crystal & symmetry & case & theory & remark & result \\
\hline
Ca2 Hf1 Mg1 & Pmm2, no. 25 & - & ML-GGA-PBEsol & - & compression modulus 30.9 GPa \\
C1 Ga2 Ti6 & I4/mmm, no. 139 & - & ML-r²SCAN & - & estimated band gap E$_{g}$ 0.00 eV \\
Cr2 Hg1 O14 P4 (001) surface & P$\bar{1}$, no. 2 & - & ML-r2SCAN+U & - & surface formation energy 0.85 J m-2 \\
gallium antimonide (110) grown on MgAl$_{2}$C$_{2}$(0001) & - & - & ML-r2SCAN+rVV10 with HSE06 band edges & - & valence band lineup (film measured from the substrate) 0.44 eV \\
amorphous W58Al20Sn17Ga5 oxide & - & - & ML-r²SCAN & a learned potential made the glass & static relative permittivity ε$_{r}$ 9.1 \\
Al1 Cu1 Ga2 Sr1 (001) surface & I$\bar{4}$m2, no. 119 & - & ML-RPBE & - & *CO adsorption energy ΔE from RPBE -0.74 eV \\
C1 Li2 N2 & I4/mmm, no. 139 & S dopant on a N site & ML-r2SCAN with HSE06 band edges & further charges may be stable & E(0/-1) - E$_{VBM}$ 3.23 eV \\
Cr2 S7 Tl2 & P$\bar{1}$, no. 2 & - & ML-r²SCAN & without LO-TO splitting & ω$_{max}$(Γ) 503 cm^-1 \\
Fe19As10 & P4 & (201) surface & ML-r²SCAN & - & WF 4.53 eV \\
BaSr2Hf3F18 & Cm & - & ML-r²SCAN & - & hole effective mass 21.8 m₀ \\
amorphous Mo61Si25Ti14 oxide & - & - & ML-r2SCAN with HSE06's shift & a learned potential made the glass; this method failed a lab check & estimated Tauc optical gap 4.06 eV \\
RbSiAgHgTe3S & P-1 & - & ML-r2SCAN+rVV10 & - & effective mass of electrons 0.42 m₀ \\
Cd2SSe & P3m1 & N on Se's site, in the growth that favours it most & ML-r2SCAN+rVV10 with HSE06 band edges & further charges may be stable & defect formation enthalpy with the Fermi energy at midgap 2.92 eV \\
LuO$_{0.91}$N$_{0.39}$/Si$_{3}$Ge insulator-semiconductor interface & - & - & ML-r2SCAN with hybrid band edges & a learned potential made the glass; this method failed a lab check & conduction-band offset ΔE$_{c}$ (insulator relative to the semiconductor) 1.38 eV \\
interface of GaAs$_{1-x}$Sb$_{x}$ (x = 0.4375) with Al$_{0.125}$Ga$_{0.875}$As$_{0.25}$P$_{0.75}$, strained to GaAs (110) & - & - & ML-HSE06 + spin-orbit coupling & this method failed a lab check & conduction band lineup (second layer measured from the first layer) 0.17 eV \\
Mg2 N4 Nb1 Sc1 & Pmn2$_{1}$, no. 31 & Nb-site vacancy, growth conditions giving the lowest defect formation energy & ML-r2SCAN with HSE06 band edges & further charges may be stable & defect formation enthalpy with the Fermi energy at midgap 6.83 eV \\
Ni host with F solute at T = 450 K & - & - & ML-r²SCAN & - & grain boundary segregation free energy -1.48 eV \\
Hf$_{0.59}$La$_{0.21}$Al$_{0.2}$O$_{1.79}$ glass & - & - & ML-r²SCAN & a learned potential made the glass & static relative permittivity ε$_{r}$ 18.6 \\
C$_{4}$H$_{8}$IN & P2$_{1}$/c, no. 14 & - & ML-r2SCAN+rVV10 & - & effective mass of electrons 2.9 m₀ \\
Al2 Ge1 Si1 Te6 & P$\bar{1}$, no. 2 & - & ML-DD-RSH-CAM with spin-orbit coupling & - & estimated band gap E$_{g}$ 1.57 eV \\
Al1 Mg3 Ni1 P3 & R3, no. 146 & - & ML-r²SCAN & - & shear modulus 43.9 GPa \\
F-43m AlSb(100) on Fm-3m K2Pt(111) & - & - & ML-r2SCAN+rVV10 with HSE06 band edges & - & valence band lineup (film measured from the substrate) 0.93 eV \\
CsCl-type BaSe (110) surface & - & from the bulk band edges & ML-r2SCAN+rVV10 & - & ionization energy 4.04 eV \\
Na1 O6 Rb3 Se2 W2 & I$\bar{4}$, no. 82 & - & ML-HSEsol & - & formation enthalpy -1.87 eV/atom \\